Machine-learning estimates, not calculations

I4/mmm WSi2(001) on I4/mcm Mo5Si3(110); ML-r²SCAN+rVV10; work of separation per unit area 3.85 J/m²
Im-3m W(100) on F-43m BeSe(100); ML-r²SCAN+rVV10 (remark: this method failed a lab check: work of separation); work of separation per unit area 2.71 J/m²
Y (0001) in contact with Li2O (110) (antifluorite structure); ML-r²SCAN+rVV10 (remark: this method failed a lab check: a work of adhesion's change between two substrates); interface separation energy 1.46 J/m²
hexagonal Hf (0001)/orthorhombic NiSi (001); ML-r²SCAN+rVV10; work of separation per unit area 4.63 J/m²
C15 NdPt2 (110)/rhombohedral Ni3C (10-14); ML-r²SCAN+rVV10; work of separation per unit area 3.57 J/m²
tetragonal HfSiS (001)/body-centered tetragonal In (110); ML-r²SCAN+rVV10; work of separation per unit area 0.41 J/m²
P63/mmc AuSn(10-11) on I4/mcm TiSb2(101); ML-r²SCAN+rVV10; work of separation per unit area 1.35 J/m²
orthorhombic Cu2CdGeS4 (010)/tetragonal PtS (110); ML-r²SCAN+rVV10; work of separation per unit area 0.76 J/m²
cubic FeRh (110)/tetragonal ZrSiSe (001); ML-r²SCAN+rVV10; work of separation per unit area 1.5 J/m²
hexagonal TaSi2 (10-10)/cubic YN (100); ML-r²SCAN+rVV10 (remark: this method failed a lab check: work of separation); work of separation per unit area 2.05 J/m²
tetragonal Bi2O2Se (112)/hexagonal Li3As (10-11); ML-r²SCAN+rVV10; work of separation per unit area 1.25 J/m²
orthorhombic NiSi (001)/orthorhombic NbB (010); ML-r²SCAN+rVV10; work of separation per unit area 4.21 J/m²
cubic FeRh (110)/L12 VIr3 (110); ML-r²SCAN+rVV10; work of separation per unit area 5.06 J/m²
CsCl-type SmRh (100)/α-AlAsO4 (01-12); ML-r²SCAN+rVV10 (remark: this method failed a lab check: work of separation); work of separation per unit area 2.94 J/m²
pyrochlore Bi2Ru2O7 (111)/hexagonal CaAgP (10-10); ML-r²SCAN+rVV10 (remark: this method failed a lab check: work of separation); work of separation per unit area 1.98 J/m²
cubic HfO2 (110)/rhombohedral CsGeI3 (11-20); ML-r²SCAN+rVV10; work of separation per unit area 0.35 J/m²
Fd-3m Ge(110) on I41/amd BaCu2O2(100); ML-r²SCAN+rVV10; work of separation per unit area 1.01 J/m²
trigonal Co2AlSi2 (0001)/orthorhombic ScAlN2 (010) [wurtzite (10-10)]; ML-r²SCAN+rVV10 (remark: this method failed a lab check: work of separation); work of separation per unit area 2.25 J/m²
orthorhombic BaZnF4 (010)/tetragonal Ga2AsP (001) [zincblende (100)]; ML-r²SCAN+rVV10; work of separation per unit area 0.46 J/m²
hexagonal LaGa2 (0001)/CsCl-type NdCd (100); ML-r²SCAN+rVV10; work of separation per unit area 2.51 J/m²
cubic YH2 (110)/rhombohedral Ni3Se2 (10-11); ML-r²SCAN+rVV10; work of separation per unit area 1.64 J/m²
P63/mmc Pt2Si3(0001) on P63/mmc Pt2B(0001); ML-r²SCAN+rVV10; work of separation per unit area 3.38 J/m²
CsCl-type PrCd (111)/fcc Cu (111); ML-r²SCAN+rVV10; work of separation per unit area 2.34 J/m²
cubic CdTe (100)/tetragonal BaHI (001); ML-r²SCAN+rVV10; work of separation per unit area 0.39 J/m²
orthorhombic Nb3B4 (001)/orthorhombic V3B4 (110); ML-r²SCAN+rVV10; work of separation per unit area 4.28 J/m²
CsCl-type SmRh (110)/cubic YbHg (110); ML-r²SCAN+rVV10; work of separation per unit area 2.35 J/m²
β-Mo2N (101)/hexagonal Zr5Al3C (10-11); ML-r²SCAN+rVV10; work of separation per unit area 4.86 J/m²
P213 RhSi(100) on Fm-3m MnS(100); ML-r²SCAN+rVV10 (remark: this method failed a lab check: work of separation); work of separation per unit area 1.14 J/m²
P213 PtAl(111) on P-3m1 TiS2(0001); ML-r²SCAN+rVV10 (remark: this method failed a lab check: work of separation); work of separation per unit area 1.32 J/m²
tetragonal TiSb2 (112)/L12 HfIr3 (100); ML-r²SCAN+rVV10; work of separation per unit area 3.97 J/m²
cubic FeCo (110)/hexagonal YGa2 (10-11); ML-r²SCAN+rVV10; work of separation per unit area 3.18 J/m²